Estimates, from a fitted model

Columns: ML-estimated melting point [kelvins]; ML-estimated polycrystalline bulk modulus [GPa]
CuI₂ (copper(II) iodide), 649 17.6
Zr8Sb3As2, 2150 115
PdY₂Na₆I₄Cl₁₂, 695 15.5
Cd₀.₉Zn₀.₁Se (space group P6₃mc), 1439 54
Be₂IBr₃, 613 12.9
Ag8PbO6, 1042 89
ScMg₂, 1175 51
RuSn (space group P6₃/mmc), 1743 133
Sm2DyBr9, 949 25.2
DyK₅S₄, 1341 26.7
HfBr₄ (hafnium tetrabromide), 685 11.7
PrCs₃I₆, 950 10.3
Al2GeO5, 1983 155
CAl₂, 2009 142
CoTa₃, 2202 234
ZrBr₄ (zirconium tetrabromide), 593 10.6